Machine-learning estimates, not calculations

formula & space group & system & functional & remark & result \\
\hline
θ-alumina & No. 12 & interstitial Cu (Cu_i) diffusion, neutral & ML-r²SCAN & - & migration barrier 0.11 eV \\
wurtzite ZnO & P63mc & Na on Zn's site next to Te on O's site & surrogate HSE & - & binding energy (positive if they attract) (Fermi level at mid-gap) 0.16 eV \\
tetragonal strontium titanate & No. 140 & interstitial As (As_i) diffusion, +5 charge state & surrogate HSE & - & migration barrier 1.87 eV \\
tetragonal germanium dioxide & - & C-C pair (C_i–C_O) & ML-HSE & - & binding energy (positive if they attract) (C_O(+2) + C_i(+2) → C_O–C_i(+4)) 2.17 eV \\
anatase (titanium dioxide) & - & Sb-S pair (Sb_Ti–S_O) & ML-estimated HSE & - & binding energy (positive if they attract) (S_O(+2) + Sb_Ti(+1) → S_O–Sb_Ti(+3)) -0.16 eV \\
monoclinic zirconia & No. 14 & interstitial Cr (Cr_i) diffusion, neutral & estimated HSE & - & migration barrier 2.37 eV \\
monoclinic HfO2 & P21/c & As on O's site next to interstitial Li & ML-estimated HSE & - & binding energy (positive if they attract) (As_O(+1) + Li_i(+1) → As_O–Li_i(+2)) 0.16 eV \\
α-tin monoxide & - & W-Ga pair (W_Sn–Ga_Sn) & ML-predicted HSE & - & binding energy (positive if they attract) (Ga_Sn(-1) + W_Sn(+2) → Ga_Sn–W_Sn(+1)) 0.54 eV \\
β-gallium oxide & No. 12 & interstitial Sb (Sb_i) diffusion, +1 charge state & ML-estimated r²SCAN & - & migration barrier 0.62 eV \\
bulk 2H-tungsten diselenide & No. 194 & interstitial I (I_i) diffusion, +1 charge state & surrogate HSE & - & migration barrier 1.07 eV \\
zircon (ZrSiO4) & - & C-La pair (C_i–La_Zr) & ML-HSE & shallow levels aren't counted & transition level above valence band (-1/-2) 4.99 eV \\
IGZO (InGaZnO4) & No. 10 & Sr-F pair (Sr_Zn–F_O), chemically ordered alloy & ML-estimated HSE & - & binding energy (positive if they attract) (between neutral defects) 0.28 eV \\
CaF2 & Fm-3m & Sc on Ca's site next to interstitial K & ML-predicted HSE & - & binding energy (positive if they attract) (Sc_Ca(0) + K_i(+1) → Sc_Ca–K_i(+1)) 0.37 eV \\
rutile tin dioxide & - & Co-La pair (Co_i–La_Sn) & ML-estimated HSE & shallow levels aren't counted & transition level above valence band (+2/+1) 0.94 eV \\
hexagonal La2O3 & P-3m1 & Na on La's site next to Y on La's site & ML-HSE & shallow levels aren't counted & transition level above valence band (0/-2) 1.21 eV \\
bixbyite indium oxide & No. 206 & Be-C pair (Be_i–C_O) & surrogate HSE & - & binding energy (positive if they attract) (C_O(+4) + Be_i(+2) → C_O–Be_i(+6)) -2.37 eV \\